Output of a DFT surrogate (not first-principles results)

[ML-DD-RSH-CAM with spin-orbit coupling] Ag8Ba3Si4SrTe16 in P-42m: estimated electronic band gap = 1.15 eV
[ML-r²SCAN] CaCuW2 in Pnna, (001) surface plane: E_vac − E_F = 2.68 eV
[ML-r²SCAN] Cd3Si on amorphous ZrO2 with 2 O/nm² between them (remark: a learned potential made the glass; this method failed a lab check): EWF = 4.20 eV
[ML-r²SCAN] Al3Ga2I9Se in R-3, (11-26) surface plane: ionization potential (IP) = 6.21 eV
[ML-r2SCAN+rVV10] Al4BaO8Sr in I4mm: estimated electronic band gap = 4.98 eV
[ML-r2SCAN+U] Sr2CrNbO6 in P21/c: hole mass = 3.9 m0
[ML-r2SCAN+rVV10] non-crystalline indium-tellurium (69 at.% In and 31 at.% Te) (remark: a learned potential made the glass): elastic modulus (E) = 33.8 GPa
[ML-r²SCAN] CoNiPd6 in P4/mmm: estimated electronic band gap = 0.00 eV